formula, space group, system, theory, remark, result
LaTiSi3, P63/mmc, (10-13) surface plane, ML-r2SCAN, -, surface energy per unit area 1.45 J/m2
"film of CdS(110) [F-43m] on Cu3VSe4(110) [P-43m], fit 2", -, -, ML-r2SCAN+rVV10, this method failed a lab check, work of separation 0.73 J/m2
β-AlIn0.25Ga0.75O3/β-AlGaO3 on β-Al1.5Ga0.5O3(−201), -, -, an ML model of a dielectric-dependent hybrid + SOC, this method failed a lab check, barrier height for electrons going from β-AlIn0.25Ga0.75O3 to β-AlGaO3 0.32 eV
SrWO4, P21/c, V_O center, ML-r2SCAN with HSE06 band edges, further charges may be stable, charge-state transition level (+/0) referenced to the VBM 3.97 eV